Estimated by a model fitted to DFT

Q: What does ML-predicted r²SCAN+rVV10 give for the hexagonal Lu(10-10)/tetragonal LaOF(101) interface (remark: this method failed a lab check: work of separation)?
A: The work of interfacial separation is 1.3 J/m2.

Q: What does ML-predicted r²SCAN+rVV10 give for the hexagonal NiSb(10-11)/orthorhombic ZrGe2(021) interface?
A: The work of interfacial separation is 2.1 J/m2.